# Values estimated by a neural network for possibly hypothetical materials (not first-principles results)

ML-hybrid DFT (HSE06) gives ZnIn₂S₄ (P-3m1) a high-frequency dielectric constant of 5.65.